Neural-network predictions for possibly hypothetical materials.

* La3CoGaS7 in P6_3, (10-10) surface, from the bulk band edges: ML-DFT-r2SCAN VBM depth below vacuum 5.37 eV
* PtNb/a-Al2O3 gate stack: ML-DFT-r2SCAN (remark: a learned potential made the glass) work of separation W_sep without relaxation 2.32 J/m2